{"compound": "ScKSe4", "space_group": "#125", "method": "ML-r²SCAN+rVV10", "electron effective mass [m_e]": 0.60}
{"compound": "Bi2BaS4", "space_group": "#62", "system": "(Ba_Bi + Bi_Ba) defect complex, charge: 0", "method": "ML-r²SCAN+rVV10", "energy to exchange two nearby atoms [eV]": 1.13}
{"compound": "MnNb3P6O24", "space_group": "#2", "method": "ML-HSE06", "predicted band gap [eV]": 2.85}
{"compound": "Si33.3La2.1O54.3N10.3 glass", "method": "ML-r²SCAN+rVV10", "remark": "a learned potential made the glass", "Young's modulus [GPa]": 88}
{"compound": "Rh10Mo3Ni9V6", "space_group": "#51", "system": "(Mo_Ni + Ni_Mo) defect complex, charge: 0", "method": "ML-r²SCAN", "energy to exchange two nearby atoms [eV]": 0.40}
{"compound": "Sr3V2O8(01-12) (R-3m)/WO3(100) (Pnma)", "method": "ML-r²SCAN+rVV10", "remark": "this method failed a lab check", "work of separation [J/m²]": 0.57}
{"compound": "SrH2Te2O8", "space_group": "#15", "method": "ML-r²SCAN", "formation energy [eV/atom]": -1.38}
{"compound": "OsAl5La4Ba2O18", "space_group": "#147", "method": "ML-HSE06", "predicted band gap [eV]": 2.45}
{"compound": "platinum monosulfide", "space_group": "#84", "system": "Cl_S center", "method": "ML-DD-RSH-CAM", "remark": "further charges may be stable", "transition level above valence band (+1/0) [eV]": 1.14}
{"compound": "LiRb3P2O7", "space_group": "#12", "method": "ML-r²SCAN", "electron effective mass [m_e]": 0.51}
{"compound": "LaNb7O19", "space_group": "P321", "method": "ML-r²SCANh", "remark": "without LO-TO splitting", "highest zone-center phonon [cm-1]": 935}
{"compound": "Rh2PtLu", "space_group": "#63", "system": "(021) surface plane", "method": "ML-r²SCAN", "work function [eV]": 4.09}